Crystal	Space group	Theory	Result
CuSnIrS4	P4122	ML-r2SCAN+rVV10	hole effective mass 1.46 m_0
As2MnS6Tl2	P-3m1	ML-r2SCAN+rVV10	hole effective mass 1.26 m_0
AsBaFS2	P-1	ML-r2SCAN+rVV10	hole effective mass 4.6 m_0
AlBr6Cl2Pa	C2	ML-DFT (r2SCAN)	hole effective mass 4.1 m_0
SiAsH4Cl3	R3m	ML-HSE06 with spin-orbit coupling where it matters, averaged at 300 K, over all directions	HSE06 mean hole effective mass m_h* 1.14 m_0
KFe2C2O10H3	C2/m	ML-r2SCAN+U	hole effective mass 6.1 m_0
CoSnGe6Te4Se6	Pbca	ML-DFT (r2SCAN)	hole effective mass 1.04 m_0
ZnS2Te6·6H2O	P-1	ML-r2SCAN+rVV10	hole effective mass 1.61 m_0